Machine-learning estimates, not calculations

compound  case  functional  pair binding energy (> 0 is attractive) for Fermi energy at the conduction band edge [eV]
monoclinic hafnium(IV) oxide  B_Hf–V_Hf pair  estimated DFT-HSE06  -0.28